Rough figures, taken from calculations and perturbed at random

According to approximate HSE06, Mg on Hf's site next to Sc on Hf's site in HfO2 [Pca21] (remark: the host may rearrange around Mg_Hf(0)) has a binding energy (positive if they attract) (Mg_Hf(0) + Sc_Hf(-1) → Mg_Hf–Sc_Hf(-1)) of 1 eV. According to approximate HSE06, Mg on Ga's site next to a vacancy of Ga in wurtzite GaN [P63mc] (remark: the host may rearrange around Mg_Ga–v_Ga(0); Mg_Ga–v_Ga can rearrange into a lower defect) has a binding energy (positive if they attract) (between neutral defects) of 1.14 eV.